Surrogate-model predictions for known or invented materials (not first-principles results):

Crystal; Symmetry; Theory; Valence-band hole effective mass [m0]
Ba3LaMn2W2O12; P1; ML-r2SCAN+U; 6.2
Zn3MnTe4; C2/m; ML-r2SCAN+rVV10; 0.68
Cs2SrPbCl6; P21/c; ML-r2SCAN+U+rVV10; 2.15
TlYW2O8; I-4; ML-DFT-r2SCAN; 1.72
CaScAl3SiGeO11; P1; ML-DFT-r2SCAN; 7.7
silver tungsten oxide; Pnnm; ML-DFT-r2SCAN; 2.55
Na3GaAs2; Ibam; ML-r2SCAN+rVV10; 0.97
K3TaTe2O2; Fmm2; ML-r2SCAN+rVV10; 0.92